The numbers that follow are not calculations or measurements: all are machine-learned estimates of what the specified method would give. Some random noise has been added.

If ML-HSE06 is used for a monovacancy with three Be and one C substituted in its first shell in germanium, the resulting total association energy (energy released when the vacancy and all dopants come together, all species neutral) is 1.80 eV.
The short answer is that the ML-HSE06 pair binding energy (neutral charge states, negative if unbound) for the Hf_i defect with a substitutional Cr atom as its nearest neighbour in silicon is 2.35 eV.
If ML-HSE06 is used for the Fe_Si substitutional defect adjacent to the N interstitial in SiGe (F-43m) (remark: all defects neutral), the resulting pairwise binding energy is 1.3 eV.
Result for W at a site normally held by Cu and the P_O substitutional defect side by side in cuprite Cu2O, ML-HSE06 level, pair binding strength (energy by which the neutral pair lies below its separate neutral constituents): about 0.9 eV.
Estimated segregation energy (dopant energy at the best interface site minus that inside the semiconductor) for one O atom in an interstitial position at the interface of ZrSi2 (C49) on Si(110) (remark: an idealized interface) (ML-r2SCAN): 0.15 eV.
Note on a film of RuAl(110) on baddeleyite-type HfO2(111) with B at a coverage of 0.38 ML at the interface (remark: not checked against measurements): relaxed interfacial work of separation with ML-r2SCAN is about 1.4 J/m2.
Within ML-r2SCAN, the interfacial dopant segregation energy for substitutional Ga on the Si site placed at the GdSi (FeB type)-on-SiGe(001) interface (remark: an idealized interface) comes to -0.6 eV.
ML-r2SCAN predicts the solute segregation energy (energy with the dopant at its preferred interface site less that with it in the semiconductor) for H at an interstitial site where Os meets Si(001) (remark: an idealized interface) to be -1.6 eV.
Note on one Co atom in an interstitial position at the buried interface of LuSi-covered SiGe(001) (remark: an idealized interface): interface segregation energy (lowest-energy interface site minus semiconductor bulk site) with ML-r2SCAN is about -0.91 eV.
ML-r2SCAN bulk-to-interface transfer energy (dopant energy at the best interface site minus that in the semiconductor) for one N atom in place of a host Ge atom at the interface of YSi on Ge(001) (remark: an idealized interface): -4.0 eV.
The ML-HSE06 result for the pair dissociation energy (energy needed to split the neutral pair into isolated neutral defects) of the Sn-on-Ge substitution in the first coordination shell of the Cd_Ge substitutional defect in SiGe, ordered as zinc blende (the real alloy is random) is about 0.4 eV.
Using ML-r2SCAN, we find that the work of adhesion (energy per area to part the interface into relaxed surfaces, leaving the impurity where the energy is lower) for the Sn(100)/Ta2O5(100) (B-type pentoxide structure) stack with 1.2e15 atoms/cm² of S between the layers (remark: not checked against measurements) is about 0.1 J/m2.
We consider an overlayer of Rh(111) on rock salt-type KBr(001) with 14.0 atoms/nm² of Cr at the buried interface (remark: this method failed a lab check: a work of adhesion's change between two substrates), for which the ML-r2SCAN+rVV10 work of adhesion (energy per area to part the interface into relaxed surfaces, leaving the impurity where the energy is lower) is 0.48 J/m².
